Estimates, from a fitted model

For each compound: ML-estimated bulk modulus K [gigapascals]; ML-estimated volume per atom V₀ [Å³]
Eu2Cd4Ge3P8: 65 22.7
Mg5Ru2: 81 17.92
BaNi6As4O17: 116 11.61
La4YPS10: 64 23.4
copper molybdenum nitride Cu3Mo3N: 244 12.50
YTeAsSe2: 37.0 26.9
CaSiV2 [P63/mmc]: 83 18.28
Cu6C6O24H12: 38.8 9.53
terbium iron germanide TbFe4Ge12 [Im-3]: 114 15.93
zinc nickel osmium oxide ZnNi2OsO6: 188 10.04
Se4Rh [R-3m]: 55 21.1
Y2TeO2: 88 19.02
SrCo2 intermetallic: 74 18.01
strontium zinc iridium oxide Sr2ZnIr2O7 [P-421m]: 148 12.92
Y2Se2O [P21/c]: 83 21.3
Li2Ni3(PO4)2(OH)2: 88 9.60
cadmium tin antimonide CdSnSb2: 47.9 33.9
Mg(GaC)2: 124 12.12
molybdenum sulfide Mo0.83S0.17: 239 15.27
Ti4Ag10S13: 47.2 20.6
Mo2.31Pt1.69 intermetallic [P63/mmc]: 289 15.18
Sr4GaPRuO10: 102 13.70
dysprosium platinum phosphide DyPtP: 135 18.58
AlFe5Te2S8: 59 19.13